Values estimated by a neural network for possibly hypothetical materials

Q: What does ML-r2SCAN meta-GGA give for Pd2YSr4 (space group R-3m)?
A: The unscreened plasma frequency is 2.29 eV.

Task: estimate the ML-r2SCAN meta-GGA result for Ga5Ti3 (space group Cmcm).
Answer: unscreened plasma frequency 2.84 eV

Q: What does ML-r2SCAN meta-GGA give for Cr3AsS8 (space group R-3m)?
A: The unscreened plasma frequency is 1.58 eV.

Task: estimate the ML-r2SCAN meta-GGA result for ordered V3Sn0.25Ge0.75 (space group Pmmm).
Answer: unscreened plasma frequency 2.19 eV

Task: estimate the ML-r2SCAN meta-GGA result for Sr3LaFe2N4 (space group C2/m).
Answer: unscreened plasma frequency 0.85 eV

Q: What does ML-r2SCAN+rVV10 give for La4I5Cl (space group C2/m)?
A: The unscreened plasma frequency is 1.93 eV.

Q: What does ML-r2SCAN meta-GGA give for Cu4Ni3V (space group C2/m)?
A: The unscreened plasma frequency is 3.29 eV.

Q: What does ML-r2SCAN meta-GGA give for HfSbPd2Fe2In2 (space group P-4m2)?
A: The unscreened plasma frequency is 2.92 eV.

Task: estimate the ML-r2SCAN meta-GGA result for IrRhMoSc (space group Pmmm).
Answer: unscreened plasma frequency 5.81 eV

Q: What does ML-r2SCAN+rVV10 give for NiTe4AuSe6 (space group Cmmm)?
A: The unscreened plasma frequency is 3.57 eV.

Q: What does ML-r2SCAN meta-GGA give for Ni2GeIn (space group P4/mmm)?
A: The unscreened plasma frequency is 6.22 eV.

Task: estimate the ML-r2SCAN meta-GGA result for Au3PtSc4 (space group P4/mmm).
Answer: unscreened plasma frequency 5.69 eV

Q: What does ML-r2SCAN meta-GGA give for GaPd6Mo (space group P4/mmm)?
A: The unscreened plasma frequency is 2.95 eV.

Q: What does ML-r2SCAN meta-GGA give for Co2NdB8 (space group Pbam)?
A: The unscreened plasma frequency is 2.33 eV.

Q: What does ML-r2SCAN meta-GGA give for AlPd2Ca2 (space group C2/m)?
A: The unscreened plasma frequency is 3.68 eV.

Task: estimate the ML-r2SCAN meta-GGA result for Co4Ni (space group I4/m).
Answer: unscreened plasma frequency 7.12 eV

Task: estimate the ML-r2SCAN meta-GGA result for Pd3Sr5Ba (space group Ibca).
Answer: unscreened plasma frequency 1.94 eV

Q: What does ML-r2SCAN meta-GGA give for TaBa4Sb4 (space group I4/m)?
A: The unscreened plasma frequency is 1.19 eV.

Q: What does ML-r2SCAN meta-GGA give for Rh3PtAl8Mg24Ca8 (space group P2_1/m)?
A: The unscreened plasma frequency is 2.87 eV.

Q: What does ML-r2SCAN meta-GGA give for Cr2CaP2 (space group I4/mmm)?
A: The unscreened plasma frequency is 3.31 eV.

Q: What does ML-r2SCAN meta-GGA give for Rh4SrSi3 (space group P4/mmm)?
A: The unscreened plasma frequency is 4.30 eV.

Task: estimate the ML-r2SCAN meta-GGA result for Na3N2S (space group P63/mmc).
Answer: unscreened plasma frequency 1.64 eV

Task: estimate the ML-r2SCAN meta-GGA result for Th2Co17 (space group R-3m).
Answer: unscreened plasma frequency 3.00 eV

Task: estimate the ML-r2SCAN meta-GGA result for Ti2Hf4Si3C3 (space group C2/c).
Answer: unscreened plasma frequency 3.71 eV

Task: estimate the ML-r2SCAN meta-GGA result for Rh6IrPd (space group P4/mmm).
Answer: unscreened plasma frequency 7.19 eV

Task: estimate the ML-r2SCAN+U result for BaYMn2O5 (space group P4/mmm).
Answer: unscreened plasma frequency 2.36 eV

Q: What does ML-r2SCAN meta-GGA give for Au3Tm5 (space group P6_3/mcm)?
A: The unscreened plasma frequency is 2.30 eV.

Task: estimate the ML-r2SCAN meta-GGA result for RuGa2Ge (space group Cmcm).
Answer: unscreened plasma frequency 3.05 eV

Task: estimate the ML-r2SCAN meta-GGA result for AlRu5Nb4 (space group P4/mmm).
Answer: unscreened plasma frequency 4.19 eV

Task: estimate the ML-r2SCAN meta-GGA result for Au8PtMn3ScZr3 (space group P-6m2).
Answer: unscreened plasma frequency 3.05 eV

Q: What does ML-r2SCAN meta-GGA give for AlW2Si3 (space group C2)?
A: The unscreened plasma frequency is 3.17 eV.

Task: estimate the ML-r2SCAN meta-GGA result for AlPd6Ge (space group I-42m).
Answer: unscreened plasma frequency 4.04 eV